Estimates, from a fitted model

For each compound: ML-estimated band gap [eV]; ML-estimated melting point [K]; ML-estimated bulk modulus [GPa]; ML-estimated shear modulus [GPa]
FeSe0.12S1.88, 1.04 1456 140 120
Ti1.4Mn0.6CuS4, 0.45 1284 85 33.2
NaTbS3, 2.34 1105 40.3 19.8
Pnma Fe0.94Ca0.06MnO3, 1.44 1677 186 77
Ag1.8Li0.2SnSe3, 0.88 929 41.9 12.4
Na0.3K0.7TbTe2, 2.07 1506 29.3 17.6
Re1.92Os0.08Sb4O13, 1.83 954 39.8 28.9
In2SiPbSe6, 1.79 1063 32.4 15.9